Task: estimate the ML-r²SCAN result for the (111) surface of C<sub>26</sub>H<sub>20</sub>N<sub>6</sub> (P-1, triclinic) (from the bulk band edges).
Answer: VBM depth below vacuum 5.46 eV

Q: What does ML-r2SCAN+rVV10 give for the (31-1) surface of Rb<sub>3</sub>CePu<sub>2</sub>S<sub>6</sub> (C2/m, monoclinic) (from the bulk band edges)?
A: The VBM depth below vacuum is 3.10 eV.

Q: What does ML-HSE06 give for the (10-1) surface of K2Rb4Sn3Cl18 (P21) (from the bulk band edges)?
A: The VBM depth below vacuum is 7.81 eV.

Q: What does ML-HSE06 give for the (001) surface of CaWON<sub>2</sub> (P1, triclinic) (from the bulk band edges)?
A: The VBM depth below vacuum is 5.61 eV.

Q: What does ML-HSE06 give for the (101) surface of HgW<sub>2</sub>Se<sub>2</sub>S<sub>2</sub> (Pm, monoclinic) (from the bulk band edges)?
A: The VBM depth below vacuum is 5.24 eV.

Task: estimate the ML-r²SCAN result for the (001) surface of WTe3O12 (P2) (from the bulk band edges).
Answer: VBM depth below vacuum 9.31 eV

Q: What does ML-HSE06 give for the (102) surface of DyBi<sub>2</sub>O<sub>4</sub>I (P4/mmm, tetragonal) (from the bulk band edges) (remark: 4f levels left out)?
A: The VBM depth below vacuum is 6.07 eV.

Q: What does ML-r²SCAN give for the (110) surface of CsTaWO<sub>6</sub> (P4<sub>1</sub>22, tetragonal) (from the bulk band edges)?
A: The VBM depth below vacuum is 6.58 eV.

Task: estimate the ML-HSE06 result for the (001) surface of CsKW<sub>3</sub>O<sub>10</sub> (P-1, triclinic) (from the bulk band edges).
Answer: VBM depth below vacuum 6.86 eV

Q: What does ML-HSE06 give for the (010) surface of H<sub>3</sub>PSe<sub>4</sub> (Pnma, orthorhombic) (from the bulk band edges)?
A: The VBM depth below vacuum is 6.14 eV.

Task: estimate the ML-r²SCAN result for the (31-2) surface of Sc<sub>11</sub>VW<sub>12</sub>O<sub>48</sub> (P2/m, monoclinic) (from the bulk band edges).
Answer: VBM depth below vacuum 5.10 eV

Q: What does ML-r²SCAN give for the (001) surface of Pt<sub>2</sub>(Se<sub>2</sub>S<sub>5</sub>)(SeS<sub>3</sub>) (P-1, triclinic) (from the bulk band edges)?
A: The VBM depth below vacuum is 5.57 eV.

Q: What does ML-r²SCAN give for the (0001) surface of NaY<sub>2</sub>MgIrH<sub>12</sub> (R3m, rhombohedral) (from the bulk band edges)?
A: The VBM depth below vacuum is 4.78 eV.

Q: What does ML-HSE06 give for the (0001) surface of Pb<sub>3</sub>SrNb<sub>2</sub>O<sub>9</sub> (P-3m1, trigonal) (from the bulk band edges)?
A: The VBM depth below vacuum is 4.77 eV.

Task: estimate the ML-HSE06 result for the (101) surface of K2MnSnTe4 (Fddd) (from the bulk band edges).
Answer: VBM depth below vacuum 4.82 eV

Task: estimate the ML-r²SCAN result for the (103) surface of PtSn<sub>3</sub>O<sub>8</sub> (Immm, orthorhombic) (from the bulk band edges).
Answer: VBM depth below vacuum 7.40 eV

Task: estimate the ML-HSE06 result for the (110) surface of NaO (P4<sub>1</sub>2<sub>1</sub>2, tetragonal) (from the bulk band edges).
Answer: VBM depth below vacuum 4.33 eV

Task: estimate the ML-HSE06 result for the (001) surface of Sr2La3Nb3O14 (P21) (from the bulk band edges).
Answer: VBM depth below vacuum 6.33 eV

Q: What does ML-r2SCAN+rVV10 give for the (100) surface of Li2HfTiNiAgTe6 (P21) (from the bulk band edges)?
A: The VBM depth below vacuum is 4.83 eV.

Q: What does ML-r²SCAN give for the (0001) surface of BaPbHf<sub>2</sub>(BO<sub>3</sub>)<sub>4</sub> (R32, rhombohedral) (from the bulk band edges)?
A: The VBM depth below vacuum is 4.72 eV.

Task: estimate the ML-HSE06 result for the (0001) surface of SrTiO3 (R-3) (from the bulk band edges).
Answer: VBM depth below vacuum 4.18 eV

Task: estimate the ML-r²SCAN result for the (0001) surface of InSbO<sub>3</sub> (R3m, rhombohedral) (from the bulk band edges).
Answer: VBM depth below vacuum 5.92 eV

Q: What does ML-r²SCAN give for the (012) surface of Sr<sub>2</sub>P<sub>4</sub>O<sub>12</sub>·6H<sub>2</sub>O (P-1, triclinic) (from the bulk band edges)?
A: The VBM depth below vacuum is 7.71 eV.

Q: What does ML-r2SCAN+U give for the (102) surface of CuCoGaO<sub>4</sub> (P1, triclinic) (from the bulk band edges)?
A: The VBM depth below vacuum is 5.91 eV.